Rough figures, taken from calculations and perturbed at random

approximate HSE06 gives a defect pair of Hf-site Si and Hf-site Sr (Si_Hf–Sr_Hf) in ferroelectric orthorhombic hafnium(IV) oxide (remark: the host may rearrange around Si_Hf–Sr_Hf(0)) an Eb (neutral defects, energy released on pairing) of 1.76 eV.

approximate HSE06 predicts that a defect pair of Ga-site B and Ga-site Li (B_Ga–Li_Ga) in gallium mononitride (remark: the host may rearrange around B_Ga–Li_Ga(+2); the host may rearrange around B_Ga–Li_Ga(+1)) has a (+/2+) CTL below the CBM of 2.92 eV.

approximate HSE06 predicts that a defect pair of a Zn substitutional and a Si vacancy (Zn_Si–V_Si) in elemental silicon (remark: the host may rearrange around v_Si(-2)) has an Eb (n-type limit, EF = Ec, energy released on pairing) of 0.97 eV.

approximate HSE06 predicts that N on O's site next to Zn on Al's site in α-Al2O3 (R-3c) (remark: N_O–Zn_Al(+4) may not be converged) has an Eb ((N_O–Zn_Al)^•••• formed from N_O^••• + Zn_Al^•, energy released on pairing) of 1.79 eV.

approximate HSE06 predicts that a defect pair of the F interstitial and the F interstitial (F_i–F_i) in quartz (silicon(IV) oxide) (No. 154) (remark: F_i can rearrange into a lower defect) has an Eb (EF = Ev + Eg/2, energy released on pairing) of -0.49 eV.

approximate HSE06 predicts that a Si vacancy (V_Si) in 4H-carborundum (remark: v_Si(+1) can rearrange into a lower defect; v_Si can rearrange into a lower defect; at or just beyond a band edge in HSE06) has a (0/+) CTL above the VBM of 0.01 eV.